Neither calculated nor measured, every value below is a machine-learned model's estimate of what the named method would find. Some random noise has been added.

At the ML-estimated r2SCAN+rVV10 level, the relaxed separation energy per unit area for the Mo(110)/LaOCl(001) (matlockite structure) stack with N impurities at 4.8e14 cm⁻² between the layers (remark: this method failed a lab check: a work of adhesion's change between two substrates) is about 0.9 J/m2.
The value we adopt for the ML-estimated r2SCAN segregation energy (best interface site versus semiconductor bulk, negative values favour pile-up) of one C atom in place of a host Si atom where Lu (hcp) meets Si(110) (remark: an idealized interface) is -0.8 eV.
We report the ML-estimated r2SCAN interfacial work of separation (both surfaces relaxed, impurity retained by the one that binds it more strongly) for the Cu3Au(111)/AlF3(10-10) (rhombohedral trifluoride structure) junction incorporating 7.5 Cl atoms per square nanometre (remark: not checked against measurements) as 0.03 J/m2.
The ML-estimated r2SCAN data give the interfacial work of separation (both surfaces relaxed, impurity retained by the one that binds it more strongly) for Ir(111) bonded to fluorite-type CeO2(111) with 2/3 ML of Cl in between (remark: not checked against measurements) as about 0.2 J/m2.
In the case of the Be-on-Al substitution adjacent to H at an interstitial site in LaAlO3 (remark: all defects neutral), the pairwise binding energy from ML-estimated HSE06 is 5.2 eV.
The ML-estimated r2SCAN prediction for the best-site segregation energy of Mn at an interstitial site at the junction of EuSi2 (ThSi2 type) and Si(001) (remark: an idealized interface) is about -3.0 eV.
For reference, the ML-estimated HSE06 binding energy (separated minus paired, all defects neutral) for the first-neighbour pair formed by Se substituting for Si and one H atom in an interstitial position in silicon is 1.5 eV.
When Ni(111)/baddeleyite-type ZrO2(001) with an amount of H equivalent to 0.40 ML between film and substrate (remark: this method failed a lab check: a work of adhesion's change between two substrates) is treated with ML-estimated r2SCAN+rVV10, the separation energy per unit area (after relaxation, impurity kept on the side that minimizes the energy) is about 1.1 J/m2.
Property: work of separation (relaxed separated slabs minus the joined interface, per unit area, with the impurity on its preferred side); system: the In(101)/SrO(001) (rock salt structure) junction incorporating B at 4.2 atoms per nm² (remark: not checked against measurements); ML-estimated r2SCAN value: 0.7 J/m2.
We report the ML-estimated r2SCAN relaxed interfacial work of separation for the interface between Cr(110) and matlockite-type LaOBr(001) containing O impurities at 1.1e15 cm⁻² (remark: not checked against measurements) as about 0.1 J/m².
The table lists the ML-estimated r2SCAN interface segregation energy for the Be-on-Si substitution at the interface of Si(001) with an overlayer of Pt2Sn3 (remark: an idealized interface) as -2.0 eV.
Estimated binding energy (cost of moving the two defects far apart, all species neutral) for a defect pair in Si3N4 (P63/m) with Zr occupying one Si site next to an extra B atom between lattice sites (ML-estimated HSE06): 2.20 eV.
The short answer is that the ML-estimated HSE06 total neutral-cluster binding energy for a cluster of three Al and one Si substituted next to a vacancy in germanium is 1.25 eV.
